Values estimated by a neural network for known or invented materials.

monoclinic TlRbGeSe3 (space group No. 12) | ML-r²SCAN+rVV10 | hole eff. mass 1.15 m0
triclinic C14H13BrN2PdS (space group No. 2) | ML-r²SCAN+rVV10 | hole eff. mass 10.1 m0
rhombohedral Ca3MnBr8 (space group No. 166) | ML-r²SCAN+U+rVV10 | hole eff. mass 2.06 m0
orthorhombic Rb2KZnCl5 (space group No. 38) | ML-r²SCAN+rVV10 | hole eff. mass 3.4 m0
monoclinic Cs3Rb2IO6 (space group No. 12) | ML-r2SCAN | hole eff. mass 8.2 m0
AlCuSe3Br2 (space group Pmna) | ML-r²SCAN+rVV10 | hole eff. mass 2.39 m0
triclinic Cs7Cu14XeBr9Cl14 (space group No. 1) | ML-r²SCAN+rVV10 | hole eff. mass 11.8 m0
Ag3CuS2 (space group I41/amd) | ML-r²SCAN, without spin-orbit coupling, averaged at 300 K, over all directions | average hole effective mass 0.74 m0